Neural-network predictions

Crystal & Symmetry & Case & Method & Remark & Result \\
\hline
V$_{2}$W$_{2}$O$_{11}$ & P$\bar{1}$, triclinic & - & ML-r2SCAN meta-GGA & - & static permittivity 62.0 \\
cubic ScPt$_{3}$(110)/rhombohedral MgPdF$_{6}$(0001) stack & - & - & ML-r²SCAN+rVV10 & this method failed a lab check & work of separation 3.57 J/m² \\
Cs2LiGe3Sb & P213 & temperature: 300 & ML-r2SCAN meta-GGA & - & mean lattice thermal conductivity with one isotope of each element at 300 K by the Boltzmann equation in r2SCAN 0.34 W/(m K) \\
AlP$_{0.25}$Sb$_{0.75}$/InAs$_{0.125}$P$_{0.875}$ interface, coherently strained to (001)-oriented MgS$_{0.25}$Te$_{0.75}$ & - & - & ML-HSE06 + spin-orbit coupling & this method failed a lab check & hole barrier from the first layer into the second 0.32 eV \\
Y4Al2O9 & P21/c & - & ML-r²SCAN+rVV10 & - & hole mass 9.7 m_e \\
La$_{2}$Co$_{2}$Te$_{3}$S$_{3}$ & F$\bar{4}$3m, cubic & - & ML-r²SCAN and r²SCAN+rVV10 & - & electronic permittivity 16.7 \\
AgMg$_{2}$GaTe$_{4}$ & I$\bar{4}$2m, tetragonal & neutral Va$_{Te}$, Te-rich & ML-r²SCAN+rVV10 & - & defect formation energy 2.90 eV \\
LiRu$_{6}$Pt & Fm$\bar{3}$m, cubic & - & ML-r2SCAN meta-GGA & - & shear modulus 139 GPa \\
Ba$_{3}$BiAs & Cmcm, orthorhombic & As diffusion via vacancies, ion charge: 2, path: the easiest & ML-r²SCAN+rVV10 on a learned potential's paths & - & migration barrier 1.65 eV \\
Sr$_{12}$In$_{6}$Fe$_{4}$Sn$_{19}$ & I$\bar{4}$m2, tetragonal & - & ML-r2SCAN meta-GGA & - & estimated band gap 0.00 eV \\
Na$_{2}$Gd$_{2}$Fe$_{3}$Ni$_{2}$O$_{11}$ & Fmm2, orthorhombic & - & ML-r²SCAN+rVV10 & - & shear modulus 76 GPa \\
Ru$_{3}$Mo gate on a-HfO$_{2}$ & - & - & ML-r2SCAN meta-GGA & a learned potential made the glass; this method failed a lab check & effective work function 4.25 eV \\
gallium antimonate & P2$_{1}$/c, monoclinic & - & ML-r2SCAN meta-GGA & - & static permittivity 12.6 \\
Si$_{0.96875}$Sn$_{0.03125}$/Si$_{0.84375}$Ge$_{0.15625}$ interface, coherently strained to (001)-oriented GaAs & - & - & ML-HSE06 + spin-orbit coupling & this method failed a lab check & hole barrier from the first layer into the second -0.04 eV \\
La3IrIn3Sn2 & P-62m & - & ML-r2SCAN meta-GGA & - & shear modulus 40.4 GPa \\
ZrTi2Al3Ga3ReOs2 & P-6m2 & - & ML-r2SCAN meta-GGA & - & estimated band gap 0.00 eV \\
Rb$_{2}$CaSnSe$_{4}$ & I$\bar{4}$2m, tetragonal & - & ML-r²SCAN+rVV10 & - & bulk modulus 23.3 GPa \\
Ni$_{5}$RuSi$_{6}$ & Cmmm, orthorhombic & - & ML-r2SCAN meta-GGA & - & plasma frequency 4.46 eV \\
Ag$_{3}$Ge$_{5}$AsO$_{14}$ (10$\bar{1}$2) & P321, trigonal & - & ML-r2SCAN meta-GGA & - & ionization potential 6.14 eV \\
Li$_{2}$Ti$_{2}$Ge$_{2}$O$_{9}$ & P$\bar{3}$c1, trigonal & - & ML-r2SCAN meta-GGA & - & hole mass 3.3 m_e \\
SmCuZn (11$\bar{2}$1) & P$\bar{6}$2m, hexagonal & - & ML-RPBE & - & adsorption energy of CO by RPBE -1.12 eV \\
Ba2HfO4 & P21/c & Hf vacancy & ML-r²SCAN with HSE06 band edges & further charges may be stable & transition level above valence band (+1/0) 1.53 eV \\
TcGeO$_{3}$ & R$\bar{3}$, rhombohedral & - & ML-r²SCAN+rVV10 & - & mean lattice thermal conductivity with one isotope of each element at 300 K by the Boltzmann equation in r2SCAN 19.0 W/(m K) \\
P42/mnm RuO2(101) on P312 SrGeTeO6(0001) & - & - & ML-r²SCAN+rVV10 with HSE06 band edges & this method failed a lab check & electron barrier 3.78 eV \\